crystal; symmetry; case; theory; remark; result
PuGa5Ba3O14; C2; -; ML-r²SCAN shifted to the HSE06 gap; -; predicted absorption onset relative to the band gap 0.044 eV
Ba3Sn2O5S2; P4/mmm; -; ML-r²SCAN+rVV10; -; hydrostatic pressure coefficient of the energy gap 80 meV/GPa
Al2PtGeS5; P-1; -; ML-r²SCAN+rVV10; -; net spin moment 0.000 μB/atom
Sc3TeCl7; P3m1; -; ML-r²SCAN+rVV10; -; splitting between the lowest and second-lowest conduction bands 0.03 eV
P21/m MoTe2(001) on R-3m KLaO2(10-14); -; -; ML-r²SCAN+rVV10; -; interface dipole 0.95 eV
Y7Rh3; C2/m; -; ML-r²SCAN; -; ρ × λ (worst axis) 38.1 ×10⁻¹⁶ Ω m²
CaB7Pd10Pt2; P4/mmm; -; ML-r²SCAN; -; single-crystal elastic constant C66 68.5 GPa
Ag(001) on CeO2(111) (fluorite structure); -; -; ML-r²SCAN+rVV10; this method failed a lab check; metal–substrate work of adhesion Wa (not exceeding 2σ_metal) 0.90 J/m²
Pt6PdSn3Sc2Mg6; I4/mmm; -; ML-r²SCAN; -; density of states at the Fermi level with spin-orbit coupling 0.372 per eV per atom
Mn5Nb3; Cmmm; -; ML-r²SCAN; -; electronic density of states at the Fermi level N(EF) 0.64 per eV per atom
GaFe2Ca2; C2/c; -; ML-r²SCAN; -; reflectance at 633 nm 55.0 %
W2Ru3Pd16Ti6Ta3; I4/mmm; -; ML-r²SCAN; -; DFT+SOC formation energy -0.45 eV per atom
Pt10Ru7Pd4SnGa7Ta7; P4mm; -; ML-r²SCAN; -; single-crystal elastic constant C12 166 GPa
CsAgCrTe2Se; P21/m; -; ML-r²SCAN+rVV10; -; spin polarisation at the Fermi level 46 %
Sn2FeCuBa; Cmm2; -; ML-r²SCAN; -; longitudinal speed of sound 3.76 km s⁻¹
Zn5Cu6As; Immm; -; ML-r²SCAN; -; interband ε2 averaged over 800–2500 nm 49.8
TmOI(001)/SrO(100); -; -; ML-r²SCAN+rVV10; -; interface dipole -0.09 eV
Hf2Ge3Si; Fmmm; -; ML-r²SCAN; -; imaginary part of the relative permittivity at 633 nm 26.6
U3Y3La9SbI12; P21/m; -; ML-r²SCAN+rVV10; -; N(EF) 0.463 per eV per atom
Ra3CdAl8O16; P-31m; -; ML-r²SCAN; -; ρ 5.29 g/cm3
Al2Mg3S6; R3; -; ML-r²SCAN; -; lattice vibrational free energy at 100 K 46.2 meV atom⁻¹
Sc20Zn2In5Ga3; Fd-3m; -; ML-r²SCAN; -; ε2^inter(0.75 eV) 47.0
PrSc2Y2P; I4mm; -; ML-r²SCAN; -; Young's modulus E 82 GPa
V4HfO6 (001); C2; from the bulk band edges; ML-HSE06; -; EA 0.67 eV